Estimates, from a fitted model

# ML-estimated volume resistivity [μΩ cm]
V$_{4}$P$_{3}$ 145
Ti$_{2}$Zr$_{2}$C$_{3}$ 42.9
Pt$_{2}$InY [Fm-3m, No. 225] 34.6
GaBa 140
WIr$_{4}$Nd 132
Co$_{2}$Ga$_{2}$Nd 57
Pt$_{2}$La$_{5}$ 216
NdB2Fe2C 88
Ho2NiCu4Ge2 59
Sc$_{2}$Mg$_{9}$Hf$_{18}$N$_{7}$ 54
CeAl3Te 72
CuSiPt [P2$_{1}$3, No. 198] 49.8
LuGe$_{5}$ 45.5
Al$_{8}$Fe$_{3}$In$_{7}$ [P6/mmm, No. 191] 57
Ga$_{2}$Nb 65
Au1.96Rh0.04Al 27.1